A fitted model's guesses for possibly hypothetical materials:

| crystal | method | remark | energy of formation [eV/atom] |
|---|---|---|---|
| Hf23.4Si6.1Mg5.7Al3.1O46.3N15.4 glass | ML-r2SCAN+rVV10 | a learned potential made the glass | -2.94 |
| amorphous Ta78Zr8In8Zn6 oxide | ML-r2SCAN+rVV10 | a learned potential made the glass | -2.96 |
| silicon scandium niobium hafnium oxide glass (Si0.36Sc0.35Nb0.17Hf0.12O1.91) | ML-r2SCAN+rVV10 | a learned potential made the glass | -3.29 |
| amorphous Co56Si22La22 oxide | ML-r2SCAN+rVV10 | a learned potential made the glass | -2.60 |
| C:H glass (74 at.% H, 2.391 g/cm3) | ML-r2SCAN+rVV10 | a learned potential made the glass | -0.08 |
| Se-Sn glass (9 at.% Sn, balance Se) | ML-r2SCAN+rVV10 | a learned potential made the glass | 0.00 |
| Nb-La-O glass (cation ratio Nb:La = 86:14) | ML-r2SCAN+rVV10 | a learned potential made the glass | -2.99 |
| Si-Al-Sn-O glass (cation ratio Si:Al:Sn = 83:9:8) | ML-r2SCAN+rVV10 | a learned potential made the glass | -2.85 |
| amorphous C68H30Si2 at 2.087 g/cm³ | ML-r2SCAN+rVV10 | a learned potential made the glass | 0.28 |
| Fe-B-Zr-Nb glass (38 at.% B, 18 at.% Zr and 6 at.% Nb, balance Fe) | ML-DFT (r2SCAN) | a learned potential made the glass | -0.20 |
| Se-Ge-Ti glass (20 at.% Ge and 5 at.% Ti, balance Se) | ML-r2SCAN+rVV10 | a learned potential made the glass | -0.19 |
| Te-Ge-Sb glass (26 at.% Ge and 23 at.% Sb, balance Te) | ML-r2SCAN+rVV10 | a learned potential made the glass | 0.05 |
| Ge-Se-S-In glass (21 at.% Se, 14 at.% S and 7 at.% In, balance Ge) | ML-r2SCAN+rVV10 | a learned potential made the glass | -0.08 |
| Bi-Ti-In-O glass (cation ratio Bi:Ti:In = 84:11:5) | ML-r2SCAN+rVV10 | a learned potential made the glass | -1.58 |
| amorphous La89P11 | ML-DFT (r2SCAN) | a learned potential made the glass | -0.29 |
| Ge-Te-Sb glass (29 at.% Te and 18 at.% Sb, balance Ge) | ML-r2SCAN+rVV10 | a learned potential made the glass | 0.11 |
| Mo-Ti-Ni glass (22 at.% Ti and 7 at.% Ni, balance Mo) | ML-DFT (r2SCAN) | a learned potential made the glass | 0.19 |
| Ta-Si-B glass (16 at.% Si and 8 at.% B, balance Ta) | ML-DFT (r2SCAN) | a learned potential made the glass | -0.15 |
| Fe-B-W-Ta glass (20 at.% B, 6 at.% W and 5 at.% Ta, balance Fe) | ML-DFT (r2SCAN) | a learned potential made the glass | 0.07 |
| indium tungsten zinc tin oxide glass (In0.33W0.3Zn0.21Sn0.16O1.925) | ML-r2SCAN+rVV10 | a learned potential made the glass | -1.94 |
| B0.655N0.345:H glass (13 at.% H, 2.415 g/cm3) | ML-r2SCAN+rVV10 | a learned potential made the glass | -0.48 |
| Si-Nb-O glass (cation ratio Si:Nb = 96:4) | ML-r2SCAN+rVV10 | a learned potential made the glass | -2.97 |
| amorphous Fe73B20Hf7 | ML-DFT (r2SCAN) | a learned potential made the glass | 0.00 |
| S-Te-Ge glass (41 at.% Te and 7 at.% Ge, balance S) | ML-r2SCAN+rVV10 | a learned potential made the glass | 0.05 |
| hafnium lanthanum scandium oxide glass (Hf0.45La0.35Sc0.2O1.725) | ML-r2SCAN+rVV10 | a learned potential made the glass | -3.77 |
| titanium hafnium aluminum oxide glass (Ti0.54Hf0.3Al0.16O1.92) | ML-r2SCAN+rVV10 | a learned potential made the glass | -3.42 |
| Te-Ga-Sb-Zn glass (25 at.% Ga, 22 at.% Sb and 9 at.% Zn, balance Te) | ML-r2SCAN+rVV10 | a learned potential made the glass | -0.19 |
| Hf21.8Al11.2Zr4.5O48.7N13.7 glass | ML-r2SCAN+rVV10 | a learned potential made the glass | -3.11 |
| Ge-Ta-Cu glass (25 at.% Ta and 9 at.% Cu, balance Ge) | ML-DFT (r2SCAN) | a learned potential made the glass | 0.10 |
| amorphous Ge25Si39Se36 | ML-r2SCAN+rVV10 | a learned potential made the glass | -0.07 |
| Nb-Zr-O glass (cation ratio Nb:Zr = 92:8) | ML-r2SCAN+rVV10 | a learned potential made the glass | -2.90 |
| amorphous N67Te33 oxide | ML-r2SCAN+rVV10 | a learned potential made the glass | -1.08 |